compound & space group & system & functional & result \\
\hline
tetragonal GeSb$_{2}$Zn & No. 122 & (1 0 0) surface & an ML model of the study of adsorption in HSE06+D4 (starting from r²SCAN's structures) & energy change on oxygen adsorption using the HSE06 hybrid functional with Grimme's D4 dispersion 0.16 eV \\
monoclinic GeLi$_{5}$Si$_{3}$ & No. 15 & (1 0 0) surface & an ML model of the study of adsorption in HSE06+D4 (starting from r²SCAN's structures) & energy change on sulfur adsorption using the HSE06 hybrid functional with Grimme's D4 dispersion -1.79 eV \\
tetragonal pentamolybdenum trisilicide (Mo$_{5}$Si$_{3}$) & No. 140 & (1 0 1) surface & ML-RPBE & S adsorption energy (RPBE) -2.30 eV \\
orthorhombic AgGe & No. 62 & (0 1 1) surface & an ML model of the study of adsorption in HSE06+D4 (starting from r²SCAN+rVV10's structures) & E$_{ads}$ of CO (HSE06+D4) -0.22 eV \\
CoAl & P4/mmm & (312) surface & ML-RPBE & H adsorption energy (RPBE) -0.57 eV \\
tetragonal Cl$_{2}$Li$_{4}$O & No. 139 & (1 0 5) surface & ML-RPBE & O adsorption energy (RPBE) 2.08 eV \\
monoclinic Co$_{3}$IrMn$_{2}$Si$_{2}$ & No. 6 & (1 2 -1) surface & ML-RPBE & H adsorption energy (RPBE) -0.69 eV \\
Ti3NiHg2S2 & R3m & (10-11) surface & ML-RPBE & O adsorption energy (RPBE) -1.53 eV \\
hexagonal scandium bromide (ScBr$_{3}$) & No. 193 & (10-10) surface & ML-RPBE & H adsorption energy (RPBE) 1.45 eV \\
Sr3Pu2O7 & I4/mmm & (001) surface & ML-DFT (r2SCAN) & meta-GGA (r2SCAN) adsorption energy for *N 2.50 eV \\
cubic AlFePd$_{2}$ & No. 225 & (1 1 0) surface & ML-RPBE & H adsorption energy (RPBE) -0.32 eV \\
orthorhombic Ba$_{2}$Ge$_{2}$Sr & No. 71 & (1 0 0) surface & ML-RPBE & H adsorption energy (RPBE) -0.38 eV \\
La3Mn2Cu & Pnma & (100) surface & an ML model of the study of adsorption in HSE06+D4 (starting from r²SCAN's structures) & E$_{ads}$ of NH$_{3}$ (HSE06+D4) -0.89 eV \\
monoclinic PtRh$_{5}$ & No. 8 & (2 0 -1) surface & ML-DFT (r2SCAN) & adsorption energy of OOH calculated with the r²SCAN functional 3.27 eV \\
orthorhombic Al$_{3}$FeGa$_{6}$Mn$_{2}$Rh$_{12}$ & No. 47 & (0 0 1) surface & ML-DFT (r2SCAN) & meta-GGA (r2SCAN) adsorption energy for *H -0.54 eV \\
monoclinic Al$_{8}$BaIr$_{6}$Pt$_{2}$ & No. 12 & (0 0 1) surface & an ML model of the study of adsorption in HSE06 (starting from r²SCAN's structures) & adsorption energy E$_{ads}$ of S at the HSE06 level -1.13 eV \\